Surrogate-model predictions

Formula  Space group  System  Method  Pairing energy (energy cost of separating the pair) for E_F = E_v + E_g/2 [eV]
hexagonal La2O3  P-3m1  Sc on La's site next to Zn on La's site  ML-estimated HSE06  0.24